Estimated by a model fitted to DFT

Pbcn FeAl₃Si₂(001) on a Fm3̄m Ni(111) substrate was studied in surrogate r²SCAN+rVV10, where its separation work equals 4.07 J m-2.

Within surrogate r²SCAN+rVV10, Pmn2₁ WTe₂(001) on a R3̄m RbHoO₂(101̄1) substrate (remark: this method failed a lab check: work of separation) is found to have a separation work of 0.31 J m-2.

Cr(110) on a ZnTiO₃(0001) (ilmenite structure) substrate was studied in surrogate r²SCAN+rVV10 (remark: this method failed a lab check: a work of adhesion's change between two substrates), where its ideal work of separation (W_sep) equals 1.23 J m-2.

Cmcm Pd₃S(111) on a Fm3̄m ZrN(100) substrate was studied in surrogate r²SCAN+rVV10, where its separation work equals 2.77 J m-2.

P42/mnm TaO2(100) on Pm-3m FeCo(110) was studied in surrogate r²SCAN+rVV10, where its separation work equals 2.01 J m-2.

Fe(110) on MgO(001) (rock salt structure) was studied in surrogate r²SCAN+rVV10 (remark: this method failed a lab check: a work of adhesion's change between two substrates), where its ideal work of separation (W_sep) equals 1.21 J m-2.

Within surrogate r²SCAN+rVV10, Pm3̄m YAg(100) on a P6/mmm YCu₅(101̄0) substrate is found to have a separation work of 3.01 J m-2.

Within surrogate r²SCAN+rVV10, F-43m BN(100) on P4/nmm NdOCl(001) is found to have a separation work of 0.42 J m-2.

Within surrogate r²SCAN+rVV10, Pm-3m ScRh3(100) on Cc Ga2Se3(010) (remark: this method failed a lab check: work of separation) is found to have a separation work of 2.45 J m-2.

P6₃/mmc CrSb(0001) on a Pm3̄m ZrRu(110) substrate was studied in surrogate r²SCAN+rVV10, where its separation work equals 2.83 J m-2.

F-43m LiZnP(110) on Pnma Sr3GeO(100) was studied in surrogate r²SCAN+rVV10, where its separation work equals 0.95 J m-2.

Within surrogate r²SCAN+rVV10, Fm3̄m ThSe(100) on a Pm3̄m ThRh₃(111) substrate is found to have a separation work of 2.85 J m-2.

Within surrogate r²SCAN+rVV10, P6₃/mmc YSF(101̄0) on a Pm3̄m SrTiO₃(110) substrate is found to have a separation work of 1.07 J m-2.

P4/mmm NbIr(100) on an I4/mmm Pt₂Si(101) substrate was studied in surrogate r²SCAN+rVV10, where its separation work equals 3.7 J m-2.

Within surrogate r²SCAN+rVV10, F4̄3m GaSb(100) on a P4̄3n Ag₃PO₄(100) substrate is found to have a separation work of 1.33 J m-2.

Fm3̄m Co₂MnGa(110) on a Fd3̄m LaPt₂(110) substrate was studied in surrogate r²SCAN+rVV10, where its separation work equals 3.27 J m-2.

Within surrogate r²SCAN+rVV10, Pm-3m YAg(110) on F-43m ZnTe(110) (remark: this method failed a lab check: work of separation) is found to have a separation work of 1.54 J m-2.

Within surrogate r²SCAN+rVV10, Fd3̄m LaRh₂(100) on a R3̄m NaInS₂(101̄4) substrate (remark: this method failed a lab check: work of separation) is found to have a separation work of 1.56 J m-2.

P6̄2m SrP(101̄0) on a F4̄3m TiCoSb(110) substrate was studied in surrogate r²SCAN+rVV10, where its separation work equals 1.73 J m-2.

Im-3m Li(111) on Fm-3m SrF2(111) was studied in surrogate r²SCAN+rVV10 (remark: this method failed a lab check: work of separation), where its separation work equals 0.69 J m-2.

Within surrogate r²SCAN+rVV10, Cmcm Pd₃Te₂(110) on a Pmn2₁ Cu₂MgSiSe₄(010) substrate (remark: this method failed a lab check: work of separation) is found to have a separation work of 0.74 J m-2.

Within surrogate r²SCAN+rVV10, Fm-3m Ni(100) on P6222 NbSi2(0001) is found to have a separation work of 4.94 J m-2.

P-43m Cu3NbSe4(110) on Fm-3m Tl2PtCl6(110) was studied in surrogate r²SCAN+rVV10, where its separation work equals 0.41 J m-2.

Pnma HfSi(001) on a Fm3̄m Yb(110) substrate was studied in surrogate r²SCAN+rVV10, where its separation work equals 2.08 J m-2.

Within surrogate r²SCAN+rVV10, Cmcm FeAl₆(100) on a P4/nmm ZrSiS(001) substrate is found to have a separation work of 0.94 J m-2.

La(001) on a PbO(001) (litharge structure) substrate was studied in surrogate r²SCAN+rVV10 (remark: this method failed a lab check: a work of adhesion's change between two substrates), where its ideal work of separation (W_sep) equals 0.66 J m-2.

Within surrogate r²SCAN+rVV10, Im3̄m K(100) on a R3̄m Bi₂Se₃(0001) substrate (remark: this method failed a lab check: work of separation) is found to have a separation work of 0.79 J m-2.

P6/mmm YCu5(11-21) on I4/mcm Fe2B(211) was studied in surrogate r²SCAN+rVV10, where its separation work equals 3.24 J m-2.

Fm3̄m NbN(100) on a P4₃2₁2 ZnP₂(001) substrate was studied in surrogate r²SCAN+rVV10 (remark: this method failed a lab check: work of separation), where its separation work equals 1 J m-2.

Within surrogate r²SCAN+rVV10, Im3̄m Nb(110) on an Im3̄m Mo(110) substrate is found to have a separation work of 5.18 J m-2.

Within surrogate r²SCAN+rVV10, Pt₃Sn(111) on a LiCl(001) (rock salt structure) substrate (remark: this method failed a lab check: a work of adhesion's change between two substrates) is found to have an ideal work of separation (W_sep) of 0.41 J m-2.

Im3̄m Nb(110) on a Pnnm Pd₂B(101) substrate was studied in surrogate r²SCAN+rVV10, where its separation work equals 4.17 J m-2.